{"formula": "cubic YNi2(111)/cubic SiGe(110)", "xc": "ML-r2SCAN+rVV10", "remark": "this method failed a lab check", "separation work [J/m²]": 3.2}
{"formula": "cubic MgAg(110)/cubic RuTe2(110)", "xc": "ML-r2SCAN+rVV10", "remark": "this method failed a lab check", "separation work [J/m²]": 1.6}
{"formula": "cubic LaNi2(111)/cubic Cu(111), lattice match 3", "xc": "ML-r2SCAN+rVV10", "remark": "this method failed a lab check", "separation work [J/m²]": 2.6}
{"formula": "Pm-3m AuZn(111) on P42/mnm GeO2(101)", "xc": "ML-r2SCAN+rVV10", "remark": "this method failed a lab check", "separation work [J/m²]": 1.2}
{"formula": "rhombohedral PtCoO2(01-12)/hexagonal Ti(10-10)", "xc": "ML-r2SCAN+rVV10", "remark": "this method failed a lab check", "separation work [J/m²]": 5.0}
{"formula": "rhombohedral BaTiO3(11-20)/tetragonal GeO2(100)", "xc": "ML-r2SCAN+rVV10", "remark": "this method failed a lab check", "separation work [J/m²]": 1.2}
{"formula": "Pnma LaBO3(101) on I-42d AgGaTe2(101)", "xc": "ML-r2SCAN+rVV10", "remark": "this method failed a lab check", "separation work [J/m²]": 0.5}
{"formula": "cubic V3Sn(100)/tetragonal AgTcO4(001)", "xc": "ML-r2SCAN+rVV10", "remark": "this method failed a lab check", "separation work [J/m²]": 4.1}